ML-r²SCAN gives TaSrF7 (Pa-3, cubic) an electron effective mass of 20.5 m_e. ML-r2SCAN+rVV10 predicts that InI2Cl (C2/m, monoclinic) has an electron effective mass of 0.76 m_e. ML-r²SCAN predicts that CrLi2S4 (P2/c, monoclinic) has an electron effective mass of 1.48 m_e. ML-r2SCAN+rVV10 gives ordered CdBeTe0.5Se1.5 (C2, monoclinic) an electron effective mass of 0.187 m_e. ML-r2SCAN+rVV10 predicts that C32H28Cu2N4O12 (P-1) has an electron effective mass of 16.7 m_e. ML-r2SCAN+U+rVV10 predicts that Cr4TlLa3I24 (P2/m, monoclinic) has an electron effective mass of 4.6 m_e. ML-r2SCAN+rVV10, without spin-orbit coupling, over all directions gives Te14SeS7O23 (C2/c) an electron effective mass of 3.0 m_e. ML-r²SCAN predicts that Rb5Sr8Ca2ScO14 (Pmmn) has an electron effective mass of 0.53 m_e. ML-r2SCAN+rVV10 predicts that C11H15Cl2N2O3Re (P2_1, monoclinic) has an electron effective mass of 17.4 m_e. ML-r²SCAN gives SmHO (P4/nmm, tetragonal) an electron effective mass of 0.56 m_e. ML-r2SCAN+rVV10 gives Ca3Ba3SeS5 (C2/m, monoclinic) an electron effective mass of 0.45 m_e. ML-r2SCAN+rVV10 predicts that PaBaBr6 (R-3, rhombohedral) has an electron effective mass of 12.3 m_e. ML-r2SCAN+rVV10 gives Ag2TeO3 (P2_1/c, monoclinic) an electron effective mass of 1.11 m_e. ML-r²SCAN predicts that TmBaIO6 (C2, monoclinic) has an electron effective mass of 0.75 m_e. ML-r²SCAN predicts that Ce3P2N2 (C2/m, monoclinic) has an electron effective mass of 13.4 m_e. ML-r2SCAN+rVV10 gives Li3ZrCl7 (Cm) an electron effective mass of 4.9 m_e. ML-r²SCAN gives Ta2MgO5 (P2/c, monoclinic) an electron effective mass of 2.48 m_e. ML-r²SCAN gives Mo2AgLaO8 (P-3m1, trigonal) an electron effective mass of 2.40 m_e. ML-r²SCAN gives BaSn3O4F16 (Fm-3m) an electron effective mass of 5.2 m_e. ML-r²SCAN gives C2Ti3O9 (P2_1, monoclinic) an electron effective mass of 6.7 m_e. ML-r2SCAN+rVV10 gives C2H9N4AgO3S (P-1, triclinic) an electron effective mass of 2.26 m_e. ML-r2SCAN+rVV10 predicts that SnBiCsTe3 (P2_1/m, monoclinic) has an electron effective mass of 0.29 m_e. ML-r2SCAN+rVV10 predicts that Ag3YTe3 (R-3, rhombohedral) has an electron effective mass of 0.34 m_e. ML-r²SCAN predicts that Hf7IrO16 (P21/m) has an electron effective mass of 12.2 m_e.